Output of a DFT surrogate for possibly hypothetical materials

compound; symmetry; system; method; remark; result
amorphous Si₀.₇₃Al₀.₁₇La₀.₁O₁.₃₆N₀.₃₄; -; -; ML-HSE06; a learned potential made the glass; estimated Eg (with band tails) 4.69 eV
SnO₂F; Ima2, no. 46; -; ML-r2SCAN; -; valence-band hole effective mass 4.7 m_e
CsSiTeAs; C2, no. 5; -; ML-r2SCAN; -; ΔHf -0.56 eV/atom
NiAg2SnPdPbS6; P21/m; -; ML-r2SCAN; -; ΔHf -0.39 eV/atom
Ca₅LaY₆Al; Im3̄m, no. 229; -; ML-r2SCAN; -; plasma frequency ωp 1.64 eV
CsAlBr₄; Pnma, no. 62; -; ML-r2SCAN+rVV10; -; modulus of rigidity 4.54 GPa
BaDy₂Se₄; Pnma, no. 62; -; ML-r2SCAN+rVV10; -; incompressibility 58 GPa
C₁₀H₈Cl₂LiN₂; P1̄, no. 2; -; ML-HSE06; -; estimated band-gap energy 2.73 eV
(212)-oriented Sr₂ZnSi₂OS₆ surface; P4̄2₁m, no. 113; from the bulk band edges; ML-HSE06; -; ionization potential 7.01 eV
Pb₈RhTi₁₅O₃₉F; Cm, no. 8; -; ML-r2SCAN; -; ε∞ 5.64
SrLa2Zn4; Immm; -; ML-r2SCAN; -; incompressibility 40.6 GPa
Au(100)/monolayer PbI₂ contact; -; -; ML-r2SCAN+rVV10; -; unrelaxed interfacial cleavage energy 0.44 J m⁻²
(010)-oriented Tl₃DyP₂S₈ surface; C2/c, no. 15; from the bulk band edges; ML-r2SCAN+rVV10; 4f levels left out; ionization potential 5.71 eV
(001)-oriented BeNb₉Pd₇S₂₀ surface; I4̄m2, no. 119; -; ML-r2SCAN; -; nitrogen adsorption energy calculated with the r²SCAN functional 1.16 eV
amorphous Ba₈₃Cu₁₅O₂ (2.502 g/cc); -; -; ML-r2SCAN; a learned potential made the glass; total dielectric constant (electronic + ionic) 15.9
Sr4Ca2Ag3Sb2N; I-4; -; ML-r2SCAN+rVV10; without LO-TO splitting; maximum zone-center phonon frequency (no LO-TO splitting) 332 cm⁻¹